# Neural-network predictions for possibly hypothetical materials

crystal & space group & theory & light transmittance τv of a 10 nm layer [%] \\
\hline
La2 Mg1 Ni3 Sn4 & P-4m2 & ML-DFT (r2SCAN) & 31.7 \\